Within ML-r2SCAN+rVV10, bilayer Ta<sub>2</sub>CuS<sub>4</sub> (remark: this method failed a lab check) is found to have an ideal work of separation of 0.400 J/m^2. Within ML-r2SCAN+rVV10 with HSE06 band edges, OsAs<sub>2</sub> (101) on InAs (100) is found to have a valence band lineup (OsAs<sub>2</sub> measured from InAs) of 0.04 eV. A Li<sub>Zn</sub> center in ZnLa<sub>2</sub>BaO<sub>5</sub> (space group I4/mcm) (at the chemical potential limit most favorable to the defect) was studied in ML-r2SCAN with HSE06 band edges (remark: further charges may be stable), where its defect formation energy E^f for a mid-gap Fermi level equals -0.84 eV. Within ML-r²SCAN, NaCN (space group R3m) is found to have an electronic contribution to the dielectric constant from r2SCAN of 2.13. Within ML-r2SCAN+rVV10, glassy La<sub>0.41</sub>Sb<sub>0.39</sub>Te<sub>0.2</sub> (remark: a learned potential made the glass) is found to have a mass per unit volume of 6.21 g/cc. A S<sub>P</sub> center in manganese tetraphosphide (space group P-1) was studied in ML-r2SCAN with HSE06 band edges (remark: further charges may be stable), where its E(0/+1) - E<sub>VBM</sub> equals 0.99 eV. Within ML-r2SCAN+rVV10 with HSE06 band edges, fluorite-structured CdF<sub>2</sub> (110) covered by Pt<sub>3</sub>Sn (111) is found to have a Schottky barrier to the conduction band of 1.22 eV. Within ML-r²SCAN, a dilute Ca solute in niobium is found to have a ΔH<sub>sol</sub> (elemental solute reference) of 2.32 eV. ScSi<sub>3</sub>Bi<sub>24</sub>F<sub>21</sub> (space group R-3m) was studied in ML-HSE, where its predicted bandgap equals 0.87 eV. Ga<sub>2</sub>BeLa<sub>2</sub>O<sub>7</sub> (space group P-42<sub>1</sub>m) was studied in ML-r2SCAN, quasi-harmonic to first order, where its mean linear thermal expansion coefficient at room temperature from r2SCAN equals 6.9 10⁻⁶/K. the Ga<sub>0.875</sub>Al<sub>0.125</sub>Sb–GaSb heterointerface grown on GaAs(001) was studied in ML-HSE06+SOC (remark: this method failed a lab check), where its conduction band lineup (GaSb measured from Al<sub>0.125</sub>Ga<sub>0.875</sub>Sb) equals 0.04 eV. BeWMn<sub>2</sub>(110) surface (space group Fm-3m) was studied in ML-r²SCAN, where its E<sub>vac</sub> − E<sub>F</sub> equals 4.71 eV. The (10-1) surface of Pd3Pt2Cu4 (space group C2/m) was studied in ML-r²SCAN, where its E<sub>vac</sub> − E<sub>F</sub> equals 4.99 eV. Within ML-r2SCAN+rVV10, single-layer ZrS<sub>3</sub>/Nb<sub>2</sub>CS<sub>2</sub> is found to have an unrelaxed work of separation W<sub>sep</sub> of 0.29 J/m^2. a (10-10)-oriented hexagonal Dy3CuGeS7 surface (space group No. 173) (from the bulk band edges) was studied in ML-HSE (remark: 4f levels left out), where its ionization potential equals 6.27 eV. Within ML-r²SCAN, (Sr,Li)O<sub>x</sub>-inserted amorphous SiO<sub>2</sub>/HfO<sub>2</sub> (inserted cations: 75% Sr, 25% Li) (remark: a learned potential made the glass; this method failed a lab check; the HfO2 is largely crystalline) is found to have a Vth change of -1.135 V. Within ML-r²SCAN, a V<sub>O</sub><sup>0</sup> center in TaAuCa<sub>2</sub>O<sub>6</sub> (space group Cmce) (O-rich) is found to have an E<sub>form</sub> of 2.45 eV. V3Pd on BAs(001) was studied in ML-r2SCAN with HSE06 band edges (remark: this method failed a lab check), where its Schottky barrier to the conduction band equals 1.12 eV. The (011) surface of ZrBrTe (space group Immm) was studied in an ML model of the study of adsorption in HSE06 (starting from r2SCAN's structures), where its H<sub>2</sub>O adsorption energy (HSE06) equals -0.54 eV. YCu<sub>2</sub>/AlGaN<sub>2</sub> (000-1) was studied in ML-r2SCAN with HSE06 band edges (remark: this method failed a lab check), where its Schottky barrier to the conduction band equals 1.96 eV. Within ML-r²SCAN, Au<sub>3</sub>PtLa<sub>4</sub> (space group Pmm2) is found to have a Drude plasma energy ħΩ_p of 4.05 eV. a KCl (100)/NaMgAs (001) junction was studied in ML-r2SCAN+rVV10 (remark: this method failed a lab check), where its work of separation W<sub>sep</sub> equals 0.37 J/m^2. Ga<sub>4</sub>Ca<sub>5</sub>Ge (space group P4/mmm) was studied in ML-r²SCAN, where its Drude plasma energy ħΩ_p equals 6.00 eV. Sc2CuNiO8 (space group I-4) was studied in ML-r²SCAN, where its effective mass of a hole (m*<sub>h</sub>) equals 3.4 m_e.